Neural-network predictions for known or invented materials (not simulated directly):

ML-HSE06 on a learned potential's paths run on CdBiO(BO3) (space group Pnma, no. 62), migration of the Cd interstitial, ion charge: 2, path: the easiest finished: migration barrier = 0.28 eV
ML-r2SCAN on a learned potential's paths run on Y2Zr2Pd3 (space group C2/m, no. 12), migration of the Pd interstitial, path: the easiest finished: migration barrier = 0.68 eV
ML-r2SCAN on a learned potential's paths run on LuGaAs2 (space group P3m1), Lu migration by the vacancy mechanism, path: the easiest finished: migration barrier = 1.81 eV
ML-r2SCAN on a learned potential's paths run on La2Pt6SnB (space group R-3m, no. 166), B diffusion via vacancies, path: the easiest finished: migration barrier = 2.17 eV
ML-HSE06 on a learned potential's paths run on Ca3La(CN2)2F5 (space group Cm), F migration by the vacancy mechanism, charge: -1, path: the easiest finished: migration barrier = 0.62 eV
ML-r2SCAN on a learned potential's paths run on Zr3Nb4Si4 (space group P42/mcm, no. 132), migration of the Si interstitial, path: the easiest finished: migration barrier = 1.43 eV
ML-HSE06 on a learned potential's paths run on CdTe2 (space group C2/c), Cd migration by the vacancy mechanism, path: the easiest finished: migration barrier = 0.80 eV
ML-HSE06 on a learned potential's paths run on Sc2O3 (space group Ia-3, no. 206), O diffusion via vacancies, ion charge: -2, path: the easiest finished: migration barrier = 0.93 eV
ML-HSE06 on a learned potential's paths run on Sr5Sn2As6 (space group Pbam, no. 55), Sr diffusion via vacancies, ion charge: 2, path: the easiest finished: migration barrier = 0.64 eV
ML-r2SCAN+rVV10 on a learned potential's paths run on Ni2(TeO3)Cl2 (space group Pccn, no. 56), Ni diffusion via vacancies, ion charge: 2, path: the easiest finished: migration barrier = 1.14 eV
ML-HSE06 on a learned potential's paths run on BaCaGaF7 (space group P2/c, no. 13), F diffusion via vacancies, ion charge: -1, path: the easiest finished: migration barrier = 0.16 eV
ML-r2SCAN on a learned potential's paths run on kusachiite (Bi2CuO4), migration of the O interstitial, ion charge: -2, path: the easiest finished: migration barrier = 0.99 eV
ML-r2SCAN on a learned potential's paths run on Sr3Co2O6 (space group C2/m, no. 12), Sr diffusion via vacancies, ion charge: 3, path: the easiest finished: migration barrier = 1.19 eV
ML-HSE06 on a learned potential's paths run on RbCeSe2F (space group P21/m, no. 11), migration of the Rb interstitial, ion charge: 1, path: the easiest finished: migration barrier = 0.17 eV
ML-r2SCAN on a learned potential's paths run on AuGa (space group Pm-3m, no. 221), Au diffusion via vacancies, path: the easiest finished: migration barrier = 0.33 eV
ML-HSE06 on a learned potential's paths run on KCuPdSe5 (space group P21/m), Cu migration by the vacancy mechanism, charge: 1, path: the easiest finished: migration barrier = 0.99 eV